Surrogate-model predictions

Substitutional Zr on the Sc site paired with the Ta_Sc substitutional defect at nearest-neighbour distance in cubic Sc2O3 (space group Ia-3) was studied in ML-estimated HSE06, where its binding energy for all-neutral constituents equals 0.45 eV.
A complex of sodium replacing an indium atom and titanium on the gallium site in CuAu-type InGaAs2 (an ordered alloy) was studied in ML-HSE06, where its defect-pair binding energy for Na_In(-2) + Ti_Ga(+1) → Na_In–Ti_Ga(-1) equals 0.58 eV.
Within estimated HSE06, the nearest-neighbour pair of Cl substituting for O and a single Ga atom replacing O in theta-Al2O3 (remark: shallow levels aren't counted) is found to have a ε(+6/+4) referenced to the valence band edge of 0.77 eV.
The first-neighbour pair formed by Se on the O sublattice and F on the O sublattice in monoclinic HfO2 was studied in estimated HSE06 (remark: shallow levels aren't counted), where its transition level above valence band (+1/-1) equals 5.29 eV.
Re on Hf's site next to interstitial O in Hf0.5Zr0.5O2 in hafnia's polar orthorhombic form, with Hf and Zr in alternate (001) planes was studied in ML-HSE06 (remark: shallow levels aren't counted), where its -2/-3 thermodynamic level below the CBM equals 0.79 eV.
The Al_Si-Zn_Si pair in Si-I was studied in ML-predicted HSE06, where its complex binding energy, Al_Si(-1) + Zn_Si(0) → Al_Si–Zn_Si(-1) equals 0.89 eV.
A Mn atom at an interstitial site beside Li on the Zr site in monoclinic ZrO2 (space group P21/c) was studied in estimated HSE06, where its binding energy for Li_Zr(-3) + Mn_i(+1) → Li_Zr–Mn_i(-2) equals 1.74 eV.
Within ML-HSE06, a complex of Ga replacing an As atom and Zr at a Ga site in zinc-blende GaAs is found to have a stabilization energy of the pair in Ga_As(0) + Zr_Ga(+1) → Ga_As–Zr_Ga(+1) of 0.37 eV.
A nearest-neighbor pair of a Fe atom at an interstitial site and substitutional Ca on the Ga sublattice in wurtzite GaN (space group P63mc) was studied in ML-HSE06 (remark: shallow levels aren't counted), where its energy of the +1/0 transition above the valence band top equals 1.49 eV.
Within surrogate HSE06, B at a C site paired with a F atom occupying a C site in 4H-SiC (space group P63mc) is found to have a Fermi-level-dependent binding energy at the valence band's top of 0.9 eV.
Pd interstitial in charge state +3 in In2O3 (space group Ia-3) (bixbyite) was studied in surrogate HSE06, where its hopping barrier for long-range diffusion equals 1.3 eV.
C replacing a Ge atom paired with a P atom occupying a Ge site in zinc-blende SiGe (space group F-43m) (an ordered alloy) was studied in ML-HSE06, where its binding energy (positive if they attract) (between neutral defects) equals -0.05 eV.